Machine-learning estimates, not calculations

According to surrogate r2SCAN+rVV10, tetragonal TiAl(101) on an orthorhombic P₂O₅(100) substrate (remark: this method failed a lab check: work of separation) has an interfacial work of separation of 0.75 J/m2.

At the surrogate r2SCAN+rVV10 level, orthorhombic Sr₂In₂O₅(100) on a fluorite ThO₂(110) substrate shows an interfacial work of separation of 2.08 J/m2.

At the surrogate r2SCAN+rVV10 level, hexagonal NbN(101̄0) on a hexagonal InN(112̄0) substrate (remark: this method failed a lab check: work of separation) shows an interfacial work of separation of 1.08 J/m2.

At the surrogate r2SCAN+rVV10 level, hexagonal TiSe(101̄0) on an antiperovskite Sr₃BiN(110) substrate (remark: this method failed a lab check: work of separation) shows an interfacial work of separation of 0.6 J/m2.

At the surrogate r2SCAN+rVV10 level, rock-salt ThP(100) on a cubic IrP₃(100) substrate (remark: this method failed a lab check: work of separation) shows an interfacial work of separation of 2.06 J/m2.

According to surrogate r2SCAN+rVV10, hexagonal LaCu₂(0001) on a rhombohedral BiI₃(0001) substrate (remark: this method failed a lab check: work of separation) has an interfacial work of separation of 1.58 J/m2.

According to surrogate r2SCAN+rVV10, C49 ZrSi₂(021) on a tetragonal CuInSe₂(101) substrate (remark: this method failed a lab check: work of separation) has an interfacial work of separation of 1.14 J/m2.

According to surrogate r2SCAN+rVV10, cubic GaSb(110) on an orthorhombic Sr₃P₄(110) substrate has an interfacial work of separation of 0.81 J/m2.

At the surrogate r2SCAN+rVV10 level, CuAu(101) on SrF2(111) (fluorite structure) (remark: this method failed a lab check: a work of adhesion's change between two substrates) shows an interfacial work of separation of 0.46 J/m2.

According to surrogate r2SCAN+rVV10, P63/mmc K3As(10-10) on F-43m AlAs(110) has an interfacial work of separation of 0.39 J/m2.

At the surrogate r2SCAN+rVV10 level, cuprite Cu₂O(111) on a cubic KCl(100) substrate shows an interfacial work of separation of 0.56 J/m2.

At the surrogate r2SCAN+rVV10 level, the Re(0001)/Cu₂O(111) interface (remark: this method failed a lab check: a work of adhesion's change between two substrates) shows an interfacial work of separation of 2.89 J/m2.

At the surrogate r2SCAN+rVV10 level, hexagonal Co(0001) on a hexagonal Hf₃Al₃C₅(0001) substrate shows an interfacial work of separation of 3.5 J/m2.

At the surrogate r2SCAN+rVV10 level, marcasite-type CuSe₂(010) on a hexagonal CuS(0001) substrate shows an interfacial work of separation of 0.85 J/m2.

According to surrogate r2SCAN+rVV10, tetragonal W₅Si₃(110) on a tetragonal SrWO₄(112) substrate (remark: this method failed a lab check: work of separation) has an interfacial work of separation of 1.21 J/m2.

At the surrogate r2SCAN+rVV10 level, orthorhombic Ag₃Sn(100) on a hexagonal Na₃As(101̄0) substrate (remark: this method failed a lab check: work of separation) shows an interfacial work of separation of 0.68 J/m2.

At the surrogate r2SCAN+rVV10 level, hcp Os(0001) on a tetragonal BaTiO₃(110) substrate (remark: this method failed a lab check: work of separation) shows an interfacial work of separation of 1.35 J/m2.

At the surrogate r2SCAN+rVV10 level, cubic V₃Sb(110) on a bcc Li(110) substrate shows an interfacial work of separation of 2.14 J/m2.

At the surrogate r2SCAN+rVV10 level, Fm-3m SrF2(111) on P-3m1 ThCu2P2(0001) shows an interfacial work of separation of 0.79 J/m2.

According to surrogate r2SCAN+rVV10, TaN(101̄0) [P6̄2m] on a half-Heusler VFeSb(110) substrate (remark: this method failed a lab check: work of separation) has an interfacial work of separation of 3.26 J/m2.

At the surrogate r2SCAN+rVV10 level, tetragonal ZnP₂(001) on a scheelite-type HfGeO₄(001) substrate shows an interfacial work of separation of 0.83 J/m2.

According to surrogate r2SCAN+rVV10, cubic ZrRu(110) on a tetragonal InGaAs₂(112) [zincblende (110)] substrate (remark: this method failed a lab check: work of separation) has an interfacial work of separation of 2.59 J/m2.

According to surrogate r2SCAN+rVV10, the Sr(111)/ReO₃(110) interface (remark: this method has passed no lab check, and failed one on pairs that react) has an interfacial work of separation of 2.59 J/m2.

According to surrogate r2SCAN+rVV10, Mg(0001) on PtSi(111) (MnP structure) (remark: this method has passed no lab check, and failed one on pairs that react) has an interfacial work of separation of 2.17 J/m2.